Predictions of a model fitted to DFT for real and hypothetical materials:

| compound | functional | remark | static dielectric constant |
|---|---|---|---|
| Al38.4Si5Hf2.3O18.5N35.8 glass | ML-r2SCAN | a learned potential made the glass | 10 |
| La36.7Zr2.8O60.6 glass | ML-r2SCAN | a learned potential made the glass | 27 |
| Zr15.5Ta11.2Nb2.8Si1.6O69 glass | ML-r2SCAN | a learned potential made the glass | 20 |
| IGTO glass (In:Sn:Ga = 48:46:6) | ML-r2SCAN | a learned potential made the glass | 15 |
| amorphous Cu74Ni26 oxide | ML-r2SCAN | a learned potential made the glass | 14 |
| amorphous Al49Zr28Si23 oxynitride with 49% N | ML-r2SCAN | a learned potential made the glass | 14 |
| Nb24.16Ca9.1Y1.05La0.7O50.69N14.3 glass | ML-r2SCAN | a learned potential made the glass | 23 |
| amorphous Si63Ca14P12Y11 oxide | ML-r2SCAN | a learned potential made the glass | 6.2 |
| amorphous Te56Ti44 oxide | ML-r2SCAN | a learned potential made the glass | 24 |
| Al15.8Ge10.1Zr10.1O64 glass | ML-r2SCAN | a learned potential made the glass | 12 |
| Ti34.9Nb2.2O37.7N25.1 glass | ML-r2SCAN | a learned potential made the glass | 36 |
| La14.7Si11.4Hf9.7O64.2 glass | ML-r2SCAN | a learned potential made the glass | 16 |